# ML estimates for possibly hypothetical materials (not first-principles results)

According to ML-DFT (r2SCAN), TcTi₁₅Pb₈O₃₉N in Cm, No. 8 has a high-frequency dielectric constant ε_∞ (r2SCAN) of 5.61.
At the ML-hybrid DFT (HSE06) level, CsBiOF4 in P2/m shows a high-frequency dielectric constant of 2.23.
At the ML-hybrid DFT (HSE06) level, CeZr₂N₄ (cerium zirconium nitride) in Pnma, No. 62 shows a high-frequency dielectric constant of 10.3.
At the ML-hybrid DFT (HSE06) level, MgRaO₂ (magnesium radium oxide) in Cm, No. 8 shows a high-frequency dielectric constant of 3.49.
At the ML-hybrid DFT (HSE06) level, TiCoAs (titanium cobalt arsenide) in F-43m, No. 216 shows a high-frequency dielectric constant of 15.9.
At the ML-DFT (r2SCAN) level, Sr₃P₂ (strontium phosphide) in I-42d, No. 122 shows a high-frequency dielectric constant of 7.33.
According to ML-DFT (r2SCAN), C₆H₂₄B₂CrN₂ in C2/c, No. 15 has a high-frequency dielectric constant ε_∞ (r2SCAN) of 2.54.
According to ML-r2SCAN and r2SCAN+rVV10, BaSr₂Ca₆As₆ (barium strontium calcium arsenide) in P-3m1, No. 164 has a high-frequency dielectric constant of 6.83.